Predictions of a model fitted to DFT for materials that may not exist

Q: What does ML-DFT-r2SCAN give for CaY2Pt9 (R-3m)?
A: The cohesive energy (E_coh) is 6.1 eV atom⁻¹.

Q: What does ML-r2SCAN+rVV10 give for CsFrZnBr4 (P4mm)?
A: The cohesive energy (E_coh) is 3.0 eV atom⁻¹.

Task: estimate the ML-DFT-r2SCAN result for Y₂Ga₂PdSi (Amm2).
Answer: cohesive energy (E_coh) 4.6 eV atom⁻¹

Q: What does ML-DFT-r2SCAN give for EuReO₄ (Cmcm)?
A: The cohesive energy (E_coh) is 5.9 eV atom⁻¹.

Q: What does ML-r2SCAN+rVV10 give for C₅H₆O₂ (P2₁2₁2₁)?
A: The cohesive energy (E_coh) is 4.8 eV atom⁻¹.

Task: estimate the ML-DFT-r2SCAN result for GdGa₃O₆ (P2₁2₁2₁).
Answer: cohesive energy (E_coh) 5.5 eV atom⁻¹

Q: What does ML-r2SCAN+rVV10 give for GeAs₂O₇ (P1)?
A: The cohesive energy (E_coh) is 4.5 eV atom⁻¹.

Q: What does ML-DFT-r2SCAN give for YFeAs4 (Pmma)?
A: The cohesive energy (E_coh) is 3.9 eV atom⁻¹.

Q: What does ML-DFT-r2SCAN give for Hf3Ti8Y (P-31c)?
A: The cohesive energy (E_coh) is 5.0 eV atom⁻¹.

Q: What does ML-DFT-r2SCAN give for Cs2PaSe3 (Cmcm)?
A: The cohesive energy (E_coh) is 4.2 eV atom⁻¹.

Q: What does ML-DFT-r2SCAN give for Ni15ZrSi16O48 (Cmm2)?
A: The cohesive energy (E_coh) is 5.9 eV atom⁻¹.

Q: What does ML-r2SCAN+rVV10 give for CdSnSb2 (P-4m2)?
A: The cohesive energy (E_coh) is 2.6 eV atom⁻¹.

Q: What does ML-DFT-r2SCAN give for Ti₂Ni₂Pt (P4₃)?
A: The cohesive energy (E_coh) is 5.5 eV atom⁻¹.

Q: What does ML-DFT-r2SCAN give for Zn7Ta6O21 (C2/m)?
A: The cohesive energy (E_coh) is 5.9 eV atom⁻¹.

Q: What does ML-DFT-r2SCAN give for Rb2BiO4 (C2)?
A: The cohesive energy (E_coh) is 3.4 eV atom⁻¹.

Task: estimate the ML-DFT-r2SCAN result for V₅MgRh₄ (P4/mmm).
Answer: cohesive energy (E_coh) 5.0 eV atom⁻¹